None of the values below was calculated or measured; each is a machine-learned estimate of what the named method would yield. Some random noise has been added.

For reference, the surrogate HSE06 defect-defect binding energy for Sc occupying one Si site as a nearest neighbour of Ta occupying one Si site in SiC (F-43m) (remark: all defects neutral) is about 2.44 eV.
Entry for CuZn(110) in contact with Sr2TiO4(001) (K2NiF4 structure) across an interface containing O at a dose of 5.5e14 cm^-2 (remark: not checked against measurements): surrogate r2SCAN relaxed separation work = 0.5 J/m2.
Checked the surrogate HSE06 complex binding energy (sum of the two neutral formation energies minus that of the neutral pair) for bulk hexagonal BN containing the Co-on-B substitution and one Li atom in place of a host B atom as nearest neighbours and got about 1.6 eV.
We report the surrogate r2SCAN bulk-to-interface segregation energy for Sn on a host lattice site at an interface site in the LaZn4/Si(001) stack (remark: an idealized interface) as about -0.54 eV.
Applied to an interface holding Al at a coverage of 0.42 ML between Os(0001) and GeO2(110) (rutile structure) (remark: not checked against measurements), surrogate r2SCAN gives the relaxed work of separation (cost per unit area of detaching the film, with the impurity on the more favourable face) as about 1.26 J/m².
